the interface between CuAu(101) and scheelite-type BaWO₄(001) was studied in ML-r2SCAN+rVV10 with HSE06 band edges, where its barrier height ΦBn equals 2.45 eV.
Zinc incorporated on the copper sublattice (Zn_Cu) in tetragonal AlCu₂BS₄ (#82) (in the growth regime where the defect forms most readily) was studied in ML-r2SCAN with HSE06 band edges (remark: further charges may be stable), where its ΔHf (EF = E_VBM + Eg/2) equals 1.23 eV.
the PbHf₀.₅Zr₀.₅O₃/BaSnO₃ heterojunction (substrate: CaSnO₃(001)) was studied in an ML model of a dielectric-dependent hybrid with spin–orbit coupling (remark: this method failed a lab check), where its conduction-band offset (BaSnO₃ minus PbZr₀.₅Hf₀.₅O₃) equals -0.95 eV.
Sr7SnTa32O88 (P312) was studied in ML-DFT (r2SCAN), where its high-frequency dielectric constant equals 4.28.
Within ML-r2SCAN+rVV10 with HSE06 band edges, VN(100)/single-layer BiOI (remark: this method failed a lab check) is found to have a barrier height ΦBn of -0.51 eV.
In on O's site in Mg2ZnO3 (Cc) was studied in ML-r2SCAN+rVV10 with HSE06 band edges (remark: further charges may be stable), where its acceptor ionization energy (0/-1) equals 3.84 eV.
Within ML-r2SCAN+rVV10, amorphous Si43Ni37Al20 oxynitride with 33% N (remark: a learned potential made the glass) is found to have a material density of 3.48 g/cm³.
Within ML-r2SCAN and r2SCAN+rVV10, monoclinic AlS₂ (#12) is found to have a high-frequency dielectric constant of 5.47.
The (001) face of tetragonal CaBaGe (#129) (from the bulk band edges) was studied in ML-DFT (r2SCAN), where its valence band maximum below the vacuum level equals 1.99 eV.
Within ML-r2SCAN+rVV10, the interface between Ir(111) and Co2Si-type Ni₂Si(210) (remark: this method failed a lab check) is found to have an ideal work of separation (W_sep) of 4.50 J m-2.
Within ML-DFT (r2SCAN), the (102̄) face of monoclinic Cu₃ZrSc (#12) is found to have an E_vac − EF of 3.72 eV.
Within ML-r2SCAN+rVV10, Bi₂Se₃(0001) [R3̄m] deposited on Be₂C(111) [Fm3̄m] (remark: this method failed a lab check) is found to have a separation work of 0.40 J m-2.
Within ML-DFT (r2SCAN), the (010) surface of SrLaMgNbO6 (Pc) is found to have a valence band maximum below the vacuum level of 6.08 eV.
The (301̄) face of monoclinic ordered Rb₁.₅Li₁.₅LaPr₂S₆ (#15) was studied in ML-r2SCAN+rVV10, where its E_surf equals 0.62 J m-2.
Lu2Nb9Fe3Ge4 (R-3) was studied in ML-DFT (r2SCAN), where its ΔHf equals -0.30 eV atom⁻¹.
Within ML-r2SCAN+rVV10 with HSE06 band edges, Al(100)/single-layer MoSSe (Se side down) (remark: this method failed a lab check) is found to have a barrier height ΦBn of 0.85 eV.